Properties predicted by machine learning for real and hypothetical materials:

Within ML-r2SCAN+rVV10, Cs2Li2HfTe4 (space group C222) is found to have a hole mass of 0.88 m_e. Within ML-r2SCAN+rVV10, a bilayer of In₂Se₃ (remark: this method failed a lab check) is found to have a work of separation of 0.297 J/m².